Surrogate-model predictions for known or invented materials.

Calculations on Sb8CuAs7S24 in P1 with ML-r2SCAN+rVV10 yield a bulk elastic modulus of 23.2 GPa.
Calculations on MnHfMoO7 in P-3 with ML-r2SCAN+U yield a bulk elastic modulus of 42.0 GPa.
With ML-r²SCAN, we obtain for BaMn2Rh4O11 in P6_3mc a bulk elastic modulus of 152 GPa.
With ML-r²SCAN, we obtain for SrGaHf2N4 in C2/m a bulk elastic modulus of 171 GPa.
With ML-r²SCAN, we obtain for TaPa2O7Cl in Pmmn a bulk elastic modulus of 102 GPa.
With ML-r2SCAN+U, we obtain for TiV7Cu21W2O48 in Cc a bulk elastic modulus of 108 GPa.
With ML-r²SCAN, we obtain for ScZr3Ti2 in R-3m a bulk elastic modulus of 86 GPa.
Calculations on Fe3ZnB in R-3m with ML-r²SCAN yield a bulk elastic modulus of 151 GPa.
Calculations on Ba3H5F in Cmcm with ML-r2SCAN+rVV10 yield a bulk elastic modulus of 33.8 GPa.
With ML-r²SCAN, we obtain for Fe2Ni9Pd4Se3 in C2/m a bulk elastic modulus of 120 GPa.
With ML-r2SCAN+rVV10, we obtain for AgMn2InS4 in Cmm2 a bulk elastic modulus of 61 GPa.
With ML-r2SCAN+rVV10, we obtain for Ce24H22Na2O12P4 in P-1 a bulk elastic modulus of 67 GPa.